Calculated results with some random noise added

formula	system	functional	equilibrium binding energy at the valence band's top [eV]
4H-SiC	As-on-Si substitution paired with the C vacancy at nearest-neighbour distance	approximate HSE06	-0.32